Neural-network predictions for possibly hypothetical materials.

ML-HSE gives Si on N's site in Mg4ZrN4 (P-1) (remark: further charges may be stable) an E(-1/0) - E_VBM of 1.73 eV.
ML-r2SCAN with HSE06 band edges gives a N_{S} center in RbBS₃ (P2₁/c, no. 14) (remark: further charges may be stable) an E(-1/0) - E_VBM of 1.32 eV.
ML-HSE predicts that N on O's site in HfZrO4 (P-1) (remark: further charges may be stable) has an E(-1/0) - E_VBM of 2.11 eV.
ML-HSE gives a Pm_{Mo} center in molybdenum sulfide selenide (MoSeS) (P6̄m2, no. 187) (remark: further charges may be stable; 4f levels left out) an E(-1/0) - E_VBM of 0.16 eV.
ML-r2SCAN with HSE06 band edges predicts that a Nb_{Th} center in barium thorium titanium oxide (Ba₂ThTiO₆) (Fm3̄m, no. 225) (remark: further charges may be stable) has an E(-1/0) - E_VBM of 4.00 eV.
ML-r2SCAN with HSE06 band edges gives an O_{P} center in platinum diphosphide (PtP₂) (Pa3̄, no. 205) (remark: further charges may be stable) an E(-1/0) - E_VBM of 1.11 eV.
ML-HSE gives a Vac_{O} center in TmV₂O₆(KO₃) (Pbcm, no. 57) (remark: further charges may be stable; 4f levels left out) an E(-1/0) - E_VBM of 2.96 eV.
ML-r2SCAN with HSE06 band edges predicts that a V_{H} center in (H₃O)LiTeO₄ (Pna2₁, no. 33) (remark: further charges may be stable) has an E(-1/0) - E_VBM of 1.66 eV.